Estimates, from a fitted model

For each compound: ML-estimated refractive index n; ML-estimated thermal conductivity [W/(m K)]; ML-estimated energy of formation [eV/atom]; ML-estimated polycrystalline bulk modulus [GPa]
AlTe2ClO5 | 1.92 1.95 -1.75 33
TiS2O12Na8 | 1.58 1.44 -2.19 47
Ca0.31Sr0.38Ba0.31F1.8Br0.2 | 1.55 1.24 -4.03 61
Zn13Ba2As10 | 3.84 1.54 -0.46 58
Sr2BIAs2 | 2.60 1.50 -1.01 32
Ir2CuPr2O8 | 2.25 3.09 -2.04 160
VSr2O3N | 2.25 2.36 -2.59 110
Cs0.97Ba0.03Cu (#221) | 2.43 3.46 0.11 8
HgIF (P4/nmm) | 2.26 0.65 -0.99 28
CaGe2B2O8 | 1.70 3.71 -2.53 100
LaSI | 2.34 1.03 -2.22 37
Ag3TaS4 (#215) | 2.22 1.12 -0.54 24
NaY4Se3F7 | 1.91 2.31 -3.51 73
SiP3RuSe11 (#167) | 2.93 1.61 -0.27 22
ZnSr2Br2O2 | 1.90 1.83 -2.52 50
SrF2H12O6 | 1.44 1.35 -1.48 29